A fitted model's guesses for real and hypothetical materials (not simulated directly):

compound & method & remark & ΔE$_{f}$ [eV per atom] \\
\hline
a-Cu$_{33}$Co$_{30}$B$_{23}$Si$_{14}$ & ML-DFT (r2SCAN) & a learned potential made the glass & -0.03 \\
amorphous Fe78B13W9 & ML-DFT (r2SCAN) & a learned potential made the glass & 0.14 \\
non-crystalline TaO$_{1.25}$N$_{0.833}$ & ML-r2SCAN+rVV10 & a learned potential made the glass & -2.29 \\
non-crystalline 46ZrO$_{2}$-23HfO$_{2}$-18SiO$_{2}$-13TiO$_{2}$ (mol%) & ML-r2SCAN+rVV10 & a learned potential made the glass & -3.49 \\
non-crystalline 57.7Ta$_{2}$O$_{5}$-37.4SiO$_{2}$-4.9Nb$_{2}$O$_{5}$ (mol%) & ML-r2SCAN+rVV10 & a learned potential made the glass & -2.99 \\
non-crystalline Al$_{0.67}$B$_{0.33}$O$_{1.128}$N$_{0.248}$ & ML-r2SCAN+rVV10 & a learned potential made the glass & -2.63 \\
non-crystalline P$_{7}$Te$_{74}$Sb$_{19}$ & ML-r2SCAN+rVV10 & a learned potential made the glass & 0.08 \\
a-Fe$_{83}$B$_{10}$P$_{7}$ & ML-DFT (r2SCAN) & a learned potential made the glass & 0.01 \\
non-crystalline As$_{7}$Se$_{62}$Te$_{27}$S$_{4}$ & ML-r2SCAN+rVV10 & a learned potential made the glass & 0.09 \\
non-crystalline Si$_{49}$B$_{51}$ (density 2.336 g/cm³) & ML-r2SCAN+rVV10 & a learned potential made the glass & 0.31 \\
non-crystalline 88SiO$_{2}$-12GeO$_{2}$ (mol%) & ML-r2SCAN+rVV10 & a learned potential made the glass & -2.82 \\
non-crystalline 42ZrO$_{2}$-29.8HfO$_{2}$-10.5La$_{2}$O$_{3}$-17.7TiO$_{2}$ (mol%) & ML-r2SCAN+rVV10 & a learned potential made the glass & -3.67 \\